Estimated by a model fitted to DFT

formula, case, method, remark, result
3C-SiC, B on C's site next to Be on Si's site, ML-HSE06, -, energy released by the reaction B_C(0) + Be_Si(-1) → B_C–Be_Si(-1) 1.58 eV
ferroelectric orthorhombic HfO2, Lu_Hf substitution paired with strontium at a hafnium site, estimated HSE06, shallow levels aren't counted, thermodynamic charge transition level (+1/0) from the valence band 0.58 eV